A fitted model's guesses for known or invented materials:

crystal; symmetry; system; method; antisite pair formation energy (nearby sites) [eV]
PdPtAl₂; #225; Pd_Pt–Pt_Pd double antisite, charge: 0; ML-r²SCAN; 0.2
ScFe₂In; #51; Fe_In–In_Fe double antisite, charge: 0; ML-r²SCAN; 1.2
La₃MoO₆; #193; O_Mo–Mo_O double antisite, charge: 0; ML-r²SCAN; 6.1
Os₃Rh₂₀B₆; #225; Rh_Os–Os_Rh double antisite, charge: 0; ML-r²SCAN; 0.1
TiNi3; P63/mmc; Ni and Ti on each other's sites, charge: 0; ML-r²SCAN; 2.5
MnSn₄Se₅; #79; Se_Sn–Sn_Se double antisite, charge: 0; ML-r2SCAN+rVV10; 1.9
barium tellurate; #14; Ba_Te–Te_Ba double antisite, charge: 0; ML-r²SCAN; 6.0
Mg2ZnSn2GeN6; P-4m2; Mg and Sn on each other's sites, charge: 0; ML-r²SCAN; 0.5
SrNiRhSi2; P4/nmm; Ni and Rh on each other's sites, charge: 0; ML-r²SCAN; 0.1
lithium metagermanate; #19; Li_Ge–Ge_Li double antisite, charge: 0; ML-r²SCAN; 2.7
ScC3Si4; P63/m; Si and C on each other's sites, charge: 0; ML-r²SCAN; 3.6
SrMnN₃; #63; N_Sr–Sr_N double antisite, charge: 0; ML-r²SCAN; 6.3
SrAg; P63/mmc; Ag and Sr on each other's sites, charge: 0; ML-r²SCAN; 2.6
AlPO₂S₂; #84; O_S–S_O double antisite, charge: 0; ML-r²SCAN; 1.7
K4NdY3Te8; R-3m; Y and Nd on each other's sites, charge: 0; ML-r2SCAN+rVV10; -0.1
UFe₆Ge₄; #166; Fe_Ge–Ge_Fe double antisite, charge: 0; ML-r²SCAN; 1.7
silver antimony disulfide; #62; Ag_Sb–Sb_Ag double antisite, charge: 0; ML-r2SCAN+rVV10; 1.1
La₂SiO₄Te; #57; Si_La–La_Si double antisite, charge: 0; ML-r²SCAN; 6.4
Ba₂RhZn; #160; Rh_Zn–Zn_Rh double antisite, charge: 0; ML-r²SCAN; 0.6
CoIrSn; #190; Ir_Sn–Sn_Ir double antisite, charge: 0; ML-r²SCAN; 1.6
cadmium(II) selenide; #216; Se_Cd–Cd_Se double antisite, charge: 0; ML-r²SCAN; 4.8
Zr₂TiN; #194; Ti_Zr–Zr_Ti double antisite, charge: 0; ML-r²SCAN; 0.3
Nb₂VSe₉; #11; paired Nb-on-V and V-on-Nb antisites, charge: 0; ML-r2SCAN+rVV10; 0.6
Sr₂CaAg₂; #127; Sr_Ca–Ca_Sr double antisite, charge: 0; ML-r²SCAN; 0.0
Tc₁₂Sn₃WSe₈O₂₄; #187; Tc_W–W_Tc double antisite, charge: 0; ML-r2SCAN+rVV10; 0.1
TaSbO₄; #7; Sb_Ta–Ta_Sb double antisite, charge: 0; ML-r²SCAN; 2.2
HfW; #38; Hf_W–W_Hf double antisite, charge: 0; ML-r²SCAN; 0.4
Mo₁₃Mn₃; #38; Mn_Mo–Mo_Mn double antisite, charge: 0; ML-r²SCAN; -0.1
Zr₄GaCo₅Sb₉Pd₁₅; #47; Ga_Zr–Zr_Ga double antisite, charge: 0; ML-r²SCAN; 1.0
La₂Au₃In₅; #36; La_In–In_La double antisite, charge: 0; ML-r²SCAN; 1.4
CaGeN2; I-42d; Ca and Ge on each other's sites, charge: 0; ML-r²SCAN; 5.2
Ca₂Ac₃AgRh₂; #139; Ag_Ca–Ca_Ag double antisite, charge: 0; ML-r²SCAN; 1.1